ML-r²SCAN predicts that the (100) surface of MgO (P2) has an ionization potential (IP) of 5.5 eV.